Machine-learning estimates, not calculations

Formula & Space group & System & Functional & Result \\
\hline
monoclinic HfO2 & - & one Mn atom in an interstitial position next to substitutional Lu on the Hf site & surrogate HSE06 & binding energy (positive if they attract) (between neutral defects) 3.37 eV \\
4H-SiC & - & Ga on Si's site next to interstitial Ni & ML-estimated HSE06 & binding energy at E_F = the valence band's top 0.98 eV \\
α-Al2O3 & R-3c & 1NN complex of a single Cl interstitial with I substituting for O & surrogate HSE06 & binding energy (attraction positive) for I_O(+2) + Cl_i(+2) → I_O–Cl_i(+4) -0.42 eV \\